Surrogate-model predictions

- K(110)/ZnF₂(100): estimated r2SCAN+rVV10 (remark: this method failed a lab check: work of separation) work of separation 0.9 J/m²
- Sn(101)/AgScSe₂(10-10): estimated r2SCAN+rVV10 (remark: this method failed a lab check: work of separation) work of separation 0.8 J/m²
- Fd-3m MgCu2(100) on R-3m NaTmS2(10-14): estimated r2SCAN+rVV10 (remark: this method failed a lab check: work of separation) work of separation 1.2 J/m²
- Nb₃Se₄(10-10)/Mg₂V₂O₇(001): estimated r2SCAN+rVV10 (remark: this method failed a lab check: work of separation) work of separation 1.1 J/m²
- AuZn(100)/ZnSb(001): estimated r2SCAN+rVV10 (remark: this method failed a lab check: work of separation) work of separation 1.3 J/m²
- LaH₂(111)/YSi(010): estimated r2SCAN+rVV10 work of separation 1.2 J/m²
- Pt(110)/Bi₂S₃(100): estimated r2SCAN+rVV10 (remark: this method failed a lab check: work of separation) work of separation 1.6 J/m²
- HfMo₂(111)/NiSb₂(101): estimated r2SCAN+rVV10 work of separation 3.3 J/m²
- interface between Co(0001) and MgF₂(110): estimated r2SCAN+rVV10 (remark: this method failed a lab check: a work of adhesion's change between two substrates) work of separation 0.6 J/m²
- CdTe(111)B/TiS₂(0001): estimated r2SCAN+rVV10 work of separation 0.4 J/m²
- CoSi₂(110)/LaNi₂(110): estimated r2SCAN+rVV10 work of separation 3.7 J/m²
- Ce(001) on Y2Si2O7(111) (thortveitite structure): estimated r2SCAN+rVV10 (remark: this method failed a lab check: a work of adhesion's change between two substrates) work of separation 1.4 J/m²
- PtGe(001)/Nb₃Ge(100): estimated r2SCAN+rVV10 work of separation 3.5 J/m²
- Au₂O₃(100)/hexagonal MoS₂(0001): estimated r2SCAN+rVV10 work of separation 0.5 J/m²
- ZrC(100)/NbGa₃(101): estimated r2SCAN+rVV10 work of separation 2.3 J/m²
- B₁₃C₂(0001)/TlAgTe(101): estimated r2SCAN+rVV10 (remark: this method failed a lab check: work of separation) work of separation 1.3 J/m²